Calculated results with some random noise added

According to approximate HSE06 hybrid DFT, a substitutional carbon atom complexed with the oxygen interstitial (C_{Si}–O_{i}) in Si has a binding energy (positive if they attract) (C_Si(0) + O_i(0) → C_Si–O_i(0)) of 0.34 eV.
At the approximate HSE06 hybrid DFT level, Mg on Si's site next to P on Si's site in 4H-SiC [P63mc] shows a binding energy (positive if they attract) (Mg_Si(0) + P_Si(+1) → Mg_Si–P_Si(+1)) of 0.19 eV.
According to approximate HSE06 hybrid DFT, a strontium substitutional on hafnium complexed with the hydrogen interstitial (Sr_{Hf}–H_{i}) in HfO2 [Pca21, No. 29] (remark: the host may rearrange around Sr_Hf–H_i(+1)) has a binding energy (positive if they attract) (Sr_Hf(0) + H_i(+1) → Sr_Hf–H_i(+1)) of 0.59 eV.
At the approximate HSE06 hybrid DFT level, a beryllium substitutional on gallium complexed with an iron substitutional on gallium (Be_{Ga}–Fe_{Ga}) in β-Ga2O3 shows a binding energy (positive if they attract) (Be_Ga(0) + Fe_Ga(0) → Be_Ga–Fe_Ga(0)) of 0.08 eV.
According to approximate HSE06 hybrid DFT, a scandium substitutional on aluminum complexed with a missing aluminum atom (Sc_{Al}–v_{Al}) in AlN (remark: Sc_Al–v_Al can rearrange into a lower defect; v_Al can rearrange into a lower defect) has a binding energy (positive if they attract) (between neutral defects) of -0.3 eV.
At the approximate HSE06 hybrid DFT level, a carbon substitutional on oxygen complexed with a lanthanum substitutional on zirconium (C_{O}–La_{Zr}) in ordered Hf0.5Zr0.5O2 [Pc, No. 7] (chemically ordered alloy) shows a binding energy (positive if they attract) (C_O(+2) + La_Zr(-1) → C_O–La_Zr(+1)) of 0.98 eV.
At the approximate HSE06 hybrid DFT level, In on Ga's site next to Mg on Ga's site in wurtzite GaN [P63mc] (remark: a level of In_Ga–Mg_Ga(0) may be missing) shows a binding energy (positive if they attract) (In_Ga(0) + Mg_Ga(0) → In_Ga–Mg_Ga(0)) of -0.19 eV.
According to approximate HSE06 hybrid DFT, Al on Si's site next to interstitial H in beta-Si3N4 [P63/m] has a binding energy (positive if they attract) (between neutral defects) of 4.56 eV.